Learned estimates of DFT results for real and hypothetical materials (not first-principles results):

crystal & functional & remark & work of separation W$_{sep}$ without relaxation [J/m²] \\
\hline
Sr$_3$Mn in contact with SiO$_2$ & ML-r2SCAN & a learned potential made the glass & 2.93 \\
In$_3$Ta in contact with SiO$_2$ & ML-r2SCAN & a learned potential made the glass & 0.07 \\
HfMn on amorphous HfSiO4 & ML-r2SCAN & a learned potential made the glass & 2.54 \\
crystalline LuN in contact with ZrO$_2$, interfacial oxygen 4.5 nm⁻² & ML-r2SCAN & a learned potential made the glass & 4.75 \\
crystalline TaWN$_2$ in contact with SiO$_2$ & ML-r2SCAN & a learned potential made the glass & 0.63 \\
TaV in contact with ZrO$_2$, interfacial oxygen 7 nm⁻² & ML-r2SCAN & a learned potential made the glass & 2.98 \\
Os$_3$Zr in contact with Al$_2$O$_3$ & ML-r2SCAN & a learned potential made the glass & 2.69 \\
Sc$_3$Zn in contact with ZrO$_2$ & ML-r2SCAN & a learned potential made the glass & 4.66 \\
largely disordered BeSn in contact with HfO$_2$ & ML-r2SCAN & a learned potential made the glass & 2.08 \\
crystalline RuC in contact with ZrO$_2$, interfacial oxygen 4.5 nm⁻² & ML-r2SCAN & a learned potential made the glass & 2.90 \\
NbSi$_3$ in contact with Al$_2$O$_3$ & ML-r2SCAN & a learned potential made the glass & 1.29 \\
largely disordered Mn3Zr on amorphous ZrO2 with 2 O/nm² between them & ML-r2SCAN & a learned potential made the glass & 3.96 \\
crystalline Ir3TiN4 on amorphous Al2O3 & ML-r2SCAN & a learned potential made the glass & 1.43 \\
HfGa on amorphous HfO2 & ML-r2SCAN & a learned potential made the glass & 2.48 \\
CuBa in contact with HfO$_2$ & ML-r2SCAN & a learned potential made the glass & 2.17 \\
Ta$_3$Sb in contact with Al$_2$O$_3$ & ML-r2SCAN & a learned potential made the glass & 0.72 \\
crystalline V3TaN4 on amorphous ZrO2 with 2 O/nm² between them & ML-r2SCAN & a learned potential made the glass & 3.18 \\
Ni$_3$Pt in contact with Al$_2$O$_3$ & ML-r2SCAN & a learned potential made the glass & 1.54 \\
Nb$_3$Y in contact with ZrO$_2$ & ML-r2SCAN & a learned potential made the glass & 3.82 \\
Os$_3$Nb in contact with Al$_2$O$_3$ & ML-r2SCAN & a learned potential made the glass & 2.32 \\
crystalline Ru3Nb on amorphous Al2O3 with 2 O/nm² between them & ML-r2SCAN & a learned potential made the glass & 2.23 \\
crystalline Zn in contact with Al$_2$O$_3$ & ML-r2SCAN & a learned potential made the glass & 0.62 \\
Hf$_3$Ag in contact with ZrO$_2$ & ML-r2SCAN & a learned potential made the glass & 3.79 \\
crystalline LuAuN2 on amorphous ZrO2 & ML-r2SCAN & a learned potential made the glass & 2.23 \\
largely disordered Ca in contact with Al$_2$O$_3$, interfacial oxygen 7 nm⁻² & ML-r2SCAN & a learned potential made the glass & 2.54 \\
NbSn on amorphous HfSiO4 & ML-r2SCAN & a learned potential made the glass & 0.28 \\
crystalline TaTiC2 on amorphous Al2O3 & ML-r2SCAN & a learned potential made the glass & 1.22 \\
LuNb in contact with Al$_2$O$_3$ & ML-r2SCAN & a learned potential made the glass & 3.57 \\
SbZr in contact with Al$_2$O$_3$, interfacial oxygen 2 nm⁻² & ML-r2SCAN & a learned potential made the glass & 1.96 \\
ScLu in contact with Al$_2$O$_3$ & ML-r2SCAN & a learned potential made the glass & 4.56 \\
AgPt in contact with Al$_2$O$_3$, interfacial oxygen 7 nm⁻² & ML-r2SCAN & a learned potential made the glass & 2.14 \\
largely disordered CdSc in contact with Al$_2$O$_3$, interfacial oxygen 7 nm⁻² & ML-r2SCAN & a learned potential made the glass & 3.34 \\